TlP5 (thallium pentaphosphide) (Pmc21), T = 300 K | ML-r²SCAN | isotopically pure κ_ph 0.78 W/m-K
hexagonal BN(0001) on BaTe2(112) | ML-r2SCAN+rVV10 with HSE06 band edges | valence band discontinuity ΔE_v (positive if higher in BN) -2.94 eV
Cs3NiO3 (P21/c) | ML-HSE | estimated band gap 2.88 eV
P-6m2 MoP(0001) on I-42d CuAlS2(101), fit 2 | ML-r2SCAN+rVV10 (remark: this method failed a lab check) | separation work 2.31 J/m²